However they are worded, all statements below give machine-learned estimates of the named method's results, not calculations or measurements. Some random noise has been added.

At the surrogate HSE06 level, the pair binding energy for the nearest-neighbour pair of the Pd interstitial and the Cr_Hf substitutional defect in HfZrO4 (remark: all defects neutral) is 5.4 eV.
Estimated binding energy (cost of moving the two defects far apart, all species neutral) for a complex of the P-on-Mo substitution and one Cu atom adsorbed on the sheet at nearest-neighbour separation in monolayer MoTe2 (surrogate HSE06): about 2.65 eV.
In surrogate HSE06, the pair dissociation energy (energy needed to split the neutral pair into isolated neutral defects) associated with the Pd interstitial as a nearest neighbour of the Re-on-Zr substitution in ZrO2 is 3.6 eV.
Checked the surrogate HSE06 neutral-state binding energy for a defect pair in monolayer MoSe2 with a single N atom replacing Se next to one Bi atom in place of a host Se atom and got about 0.9 eV.
For the neutral-pair binding energy for a single B atom replacing Be immediately neighbouring H occupying one O site in wurtzite BeO, the surrogate HSE06 value is 3.77 eV.
When the Br-on-S substitution and one Br atom in place of a host S atom on neighbouring sites in monolayer WS2 (remark: all defects neutral) is treated with surrogate HSE06, the defect-pair binding energy is 0.96 eV.
We consider Co at an interstitial site and a single vanadium atom replacing La in adjacent positions in the LaAlO3 lattice, for which the surrogate HSE06 binding energy (separated minus paired, all defects neutral) is 2.6 eV.
The value we adopt for the surrogate HSE06 pair binding energy (energy of the isolated neutral defects minus that of the neutral pair) of bixbyite Sc2O3 containing the Se_O substitutional defect and an interstitial Mn atom as nearest neighbours is about 0.0 eV.
For the binding energy for monolayer MoSe2 containing H at a site normally held by Se and substitutional Si on the Se site as nearest neighbours (remark: all defects neutral), the surrogate HSE06 value is 1.4 eV.
Surrogate HSE06 neutral complex binding energy for Cl substituting for C and an interstitial Ru atom side by side in diamond: 3.0 eV.
Surrogate HSE06 | the nearest-neighbour configuration of the Ba-on-Si substitution and the Si vacancy in 3C-SiC | binding energy (energy released when two neutral defects form a neutral pair) | about 4.1 eV
Result for substitutional Cd on the Al site directly beside a single Pt interstitial in Al2O3 (R-3c), surrogate HSE06 level, neutral-pair binding energy (positive when the pair is more stable than its separate neutral parts): about 5.68 eV.
In the case of Y2O3 (Ia-3) containing a single La atom replacing Y and the As_O substitutional defect as nearest neighbours, the defect binding energy (pair and separate parts all uncharged, positive means bound) from surrogate HSE06 is 0.1 eV.
In surrogate HSE06, the binding energy (separated minus paired, all defects neutral) associated with an extra S atom between lattice sites immediately neighbouring Br at a site normally held by Sb in GaSb (F-43m) is about 1.7 eV.
Checked the surrogate HSE06 neutral-state binding energy for one C atom in place of a host Sr atom next to the Ti vacancy in SrTiO3 (I4/mcm) and got about 7.1 eV.
The binding energy (drop in energy from two distant neutral defects to one neutral pair) that surrogate HSE06 assigns to a complex of vanadium at an interstitial site and a single Sc interstitial at nearest-neighbour separation in bixbyite In2O3 is -0.4 eV.
